Provenance: each value below was estimated by a machine-learned model emulating the named method, and none was calculated or measured. Some random noise has been added.

We report the surrogate r2SCAN interfacial segregation energy for one C atom in an interstitial position where HfRh meets Si(001) (remark: an idealized interface) as -3.6 eV.
In surrogate r2SCAN, the interfacial segregation energy associated with C on the Si sublattice at the interface between TaS2 and Si(001) (remark: an idealized interface) is -0.6 eV.
For an interstitial Hf atom at the Ni2Si (Co2Si type)/SiGe(110) interface (remark: an idealized interface), we find the surrogate r2SCAN segregation energy per atom (most stable interface position minus a position inside the semiconductor) to be -2.39 eV.
Q: What is the surrogate r2SCAN interfacial segregation energy (energy at the preferred interface site, taking the semiconductor interior as zero) for a single Te atom replacing Si at the interface that Si(001) forms with amorphous Zr0.6Tm0.4O1.54N0.17 (remark: an idealized interface; a learned potential made the glass)? A: -1.8 eV.
In this work, the segregation energy (best interface site versus semiconductor bulk, negative values favour pile-up) for the Ta interstitial where Mo meets Si(111) (remark: an idealized interface) at the surrogate r2SCAN level is -3.0 eV.
The surrogate r2SCAN value of the segregation energy for the Zn_Si substitutional defect at the buried interface of ScGa (relaxed from COD 2310243)-covered SiGe(110) (remark: an idealized interface) is about -1.3 eV.
Modelling Mo at an interstitial site at the junction of Sr5Ge3 (relaxed from COD 8101451) and Ge(110) (remark: an idealized interface) with surrogate r2SCAN, one finds that the interface segregation energy is -2.6 eV.
Question: For the W_i defect at the interface of Si(001) with an overlayer of CoAl (CsCl type) (remark: an idealized interface), what is the segregation energy per dopant atom in surrogate r2SCAN? Answer: about -2.5 eV.
Modelling one Ni atom in an interstitial position placed at the Sc3Si5 (AlB2 type with ordered vacancies)-on-Si(001) interface (remark: an idealized interface) with surrogate r2SCAN, one finds that the bulk-to-interface transfer energy (dopant energy at the best interface site minus that in the semiconductor) is -2.2 eV.
With surrogate r2SCAN, the segregation energy for an interstitial S atom at the interface that Si(110) forms with Mo (bcc) (remark: an idealized interface) is about -3.23 eV.
The surrogate r2SCAN dopant segregation energy (positive if the dopant prefers the semiconductor interior to every interface site) for the Tl/Ge(110) heterointerface hosting substitutional B (remark: an idealized interface) is about -0.42 eV.
For a system consisting of the SrSi (relaxed from COD 1538529)/SiGe(110) heterointerface hosting interstitial Zr (remark: an idealized interface), the surrogate r2SCAN interfacial dopant segregation energy is -2.0 eV.
For Ge on a host lattice site at the interface of Si(001) with an overlayer of Co (hcp) (remark: an idealized interface), the surrogate r2SCAN bulk-to-interface segregation energy is 0.3 eV.
